# Output of a DFT surrogate for known or invented materials (not calculations)

We ran ML-r2SCAN on the Sc<sub>2</sub>CaO<sub>4</sub> (001) surface (Pnma) and found that its valence band maximum below the vacuum level is 6.01 eV.